Machine-learning estimates, not calculations

HfO2 [Pca21], complex of S at an O site and a Cr atom at an interstitial site; ML-HSE06 (remark: shallow levels aren't counted); (+2/+1) level measured from the valence band maximum: 3.13 eV
wurtzite AlN, Fe on Al's site next to interstitial O; ML-predicted HSE06 (remark: shallow levels aren't counted); transition level above valence band (0/-2): 2.95 eV